{"compound": "amorphous Ga45Si55", "method": "ML-r2SCAN+D3", "remark": "a learned potential made the glass", "estimated band gap (tail states excluded) [eV]": 1.8}
{"compound": "a-Si₁₃As₇S₈₀ (at.%)", "method": "ML-HSE06", "remark": "a learned potential made the glass", "estimated band gap (tail states excluded) [eV]": 3.3}
{"compound": "a-Ga₅Sb₉Se₆₄S₂₂ (at.%)", "method": "ML-r2SCAN+D3", "remark": "a learned potential made the glass", "estimated band gap (tail states excluded) [eV]": 1.4}
{"compound": "a-MgO–SiO₂–Al₂O₃ (58.2 mol% MgO, 36 mol% SiO₂, 5.8 mol% Al₂O₃)", "method": "ML-r2SCAN", "remark": "a learned potential made the glass", "estimated gap with tail states [eV]": 4.1}